Estimates, from a fitted model

Columns: ML-estimated bulk modulus K [GPa]; ML-estimated volume per atom [Å³]; ML-estimated linear thermal expansion coefficient [10⁻⁶/K]
Mn0.57Ni0.43O 163, 10.05, 11
NaReO3 173, 11.36, 9
KScGeO4 79, 14.57, 10
VO2Cl 27.1, 16.41, 23
Ca9Sc4Ru2O19 137, 12.54, 10
HfF2 (Fd-3m) 101, 13.02, 11
TmV5O14 68, 13.70, 7.7
PrP5O14 54, 13.14, 14
Mn2SiO9 23.5, 14.45, 17
Zr2.61Cu2Sn0.39 113, 18.14, 11
EuHO (P4/nmm) 54, 14.31, 16
Mg0.75Al1.44In0.06Fe0.75O4 182, 9.94, 7.5
Rb2Co3S4 (Ibam) 30.7, 22.6, 21
Pr2Si4N6C 153, 12.22, 5.2
Sc7Ni3 (P6_3mc) 76, 19.58, 13
K3GaGe2O7 55, 15.87, 14